Ag2CrCl4 in C2/m by ML-r2SCAN+U -> vib. free energy (200 K) -8.8 meV atom⁻¹
Rh6Sn9Cu4La10 in P-62m by ML-r²SCAN -> unscreened plasma energy of the conduction electrons 2.14 eV